Compound, Space group, Theory, Ideal PCE at 0.5 μm absorber thickness (direct transitions only) [%]
B18H14MnN8O4, P-1, ML-r²SCAN+rVV10 shifted to the HSE06 gap, 0.1